Output of a DFT surrogate for materials that may not exist (not simulated directly):

Al2SnTe4 (C2) by ML-r²SCAN, quasi-harmonic to first order → mean linear thermal expansion coefficient at 300 K from r2SCAN 13.4 10⁻⁶/K
B2Be35CrLi2O40 (P21/c) by ML-r²SCAN, quasi-harmonic to first order → mean linear thermal expansion coefficient at 300 K from r2SCAN 5.8 10⁻⁶/K
Mo32V7Zn (I4/mcm) by ML-r²SCAN, quasi-harmonic to first order → mean linear thermal expansion coefficient at 300 K from r2SCAN 5.8 10⁻⁶/K
NScTi2 (Cmmm) by ML-r2SCAN → αV/3 at 300 K 6.9 10⁻⁶/K
Cu2SSiTe2 (Cmc21) by ML-r²SCAN, quasi-harmonic to first order → mean linear thermal expansion coefficient at 300 K from r2SCAN 11.1 10⁻⁶/K
Cu2MgO3 (P63mc) by ML-r²SCAN, quasi-harmonic to first order → mean linear thermal expansion coefficient at 300 K from r2SCAN 6.0 10⁻⁶/K
IrLa2SnSr2 (P1) by ML-r2SCAN → αV/3 at 300 K 11.8 10⁻⁶/K
BiLi2Se3 (P-1) by ML-r²SCAN+rVV10, quasi-harmonic to first order → mean linear thermal expansion coefficient at 300 K from r2SCAN 25.3 10⁻⁶/K
Fe2PdSn (I4/mmm) by ML-r²SCAN, quasi-harmonic to first order → mean linear thermal expansion coefficient at 300 K from r2SCAN 15.3 10⁻⁶/K
C10H22MgO2 (C2/c) by ML-r2SCAN → αV/3 at 300 K 26.2 10⁻⁶/K
LiNOSn (C2/m) by ML-r²SCAN+rVV10, quasi-harmonic to first order → mean linear thermal expansion coefficient at 300 K from r2SCAN 9.6 10⁻⁶/K
AsAuC (Cmcm) by ML-r2SCAN → αV/3 at 300 K 6.4 10⁻⁶/K
In3Ir2La3 (P-62m) by ML-r²SCAN, quasi-harmonic to first order → mean linear thermal expansion coefficient at 300 K from r2SCAN 13.5 10⁻⁶/K
AgBaAs (F-43m) by ML-r²SCAN, quasi-harmonic to first order → mean linear thermal expansion coefficient at 300 K from r2SCAN 18.1 10⁻⁶/K
anti-bixbyite As2Mg3 by ML-r2SCAN → αV/3 at 300 K 10.1 10⁻⁶/K
NbNi2Ti (Pm-3m) by ML-r²SCAN, quasi-harmonic to first order → mean linear thermal expansion coefficient at 300 K from r2SCAN 9.5 10⁻⁶/K
Mn3MoNbP5 (Pnnm) by ML-r²SCAN, quasi-harmonic to first order → mean linear thermal expansion coefficient at 300 K from r2SCAN 10.0 10⁻⁶/K
K2NbO6Ta (P-4) by ML-r²SCAN, quasi-harmonic to first order → mean linear thermal expansion coefficient at 300 K from r2SCAN 10.4 10⁻⁶/K
CuHf8N6O11Y2 (P21) by ML-r2SCAN → αV/3 at 300 K 5.7 10⁻⁶/K
C7H6Cl3NO (P212121) by ML-r²SCAN+rVV10, quasi-harmonic to first order → mean linear thermal expansion coefficient at 300 K from r2SCAN 24.2 10⁻⁶/K
CaF8K6 (Fm-3m) by ML-r²SCAN, quasi-harmonic to first order → mean linear thermal expansion coefficient at 300 K from r2SCAN 28.8 10⁻⁶/K
Nd3Zr2Re4B6 (Cmmm) by ML-r²SCAN, quasi-harmonic to first order → mean linear thermal expansion coefficient at 300 K from r2SCAN 6.4 10⁻⁶/K
ZnMoN2 (P63/mmc) by ML-r²SCAN, quasi-harmonic to first order → mean linear thermal expansion coefficient at 300 K from r2SCAN 7.7 10⁻⁶/K
Co3Fe18MgTe3 (R-3m) by ML-r²SCAN, quasi-harmonic to first order → mean linear thermal expansion coefficient at 300 K from r2SCAN 13.6 10⁻⁶/K
LuAlO3 (Pnma) by ML-r²SCAN, quasi-harmonic to first order → mean linear thermal expansion coefficient at 300 K from r2SCAN 6.8 10⁻⁶/K
WNi3Hg2 (Immm) by ML-r²SCAN, quasi-harmonic to first order → mean linear thermal expansion coefficient at 300 K from r2SCAN 14.9 10⁻⁶/K
Ga3Ti12Zn (Pmm2) by ML-r2SCAN → αV/3 at 300 K 9.2 10⁻⁶/K
Au2CdSc2Si (Cmmm) by ML-r²SCAN, quasi-harmonic to first order → mean linear thermal expansion coefficient at 300 K from r2SCAN 13.4 10⁻⁶/K
GeIn2 (P-4m2) by ML-r2SCAN → αV/3 at 300 K 14.5 10⁻⁶/K
CdMg4S5 (R-3m) by ML-r²SCAN, quasi-harmonic to first order → mean linear thermal expansion coefficient at 300 K from r2SCAN 16.4 10⁻⁶/K
Al2CrS4 (I-4) by ML-r²SCAN, quasi-harmonic to first order → mean linear thermal expansion coefficient at 300 K from r2SCAN 7.7 10⁻⁶/K
As15La16Si (I-43m) by ML-r²SCAN, quasi-harmonic to first order → mean linear thermal expansion coefficient at 300 K from r2SCAN 10.5 10⁻⁶/K